# Learned estimates of DFT results for real and hypothetical materials (not simulated directly)

| Crystal | Symmetry | Functional | Mean electron effective mass [electron masses] |
|---|---|---|---|
| orthorhombic AlCoO3 | Pna21, orthorhombic | ML-DFT (r2SCAN) | 3 |